Machine-learning estimates, not calculations

Within ML-predicted r2SCAN+rVV10, Pm-3m YbIn(111) on Fm-3m ScAs(100) is found to have a work of separation (WoS) of 1.35 J m-2.